Q: What does ML-HSE06 with spin–orbit coupling give for In0.1875Ga0.8125P0.6875Sb0.3125/InxAl1−xP (x = 0.6875) (substrate: AlAs(001)) (remark: this method failed a lab check)?
A: The valence-band offset (first layer minus the second layer) is 0.80 eV.